At the ML-r²SCAN+rVV10 level, F-43m GaSb(110) on Fm-3m Li2O(111) shows a shortest distance across the interface of 2.8 angstrom.
At the ML-r²SCAN+rVV10 level, GaS(0001) [P63/mmc] grown on TmOI(001) [P4/nmm] shows a shortest distance across the interface of 3.8 angstrom.
According to ML-r²SCAN+rVV10, Sr2NBr(0001) [R-3m] grown on Fe(110) [Im-3m] has a shortest distance across the interface of 2.4 angstrom.
At the ML-r²SCAN+rVV10 level, Pm-3m LaAlO3(110) on R-3m CuAlO2(01-12) shows a shortest distance across the interface of 1.8 angstrom.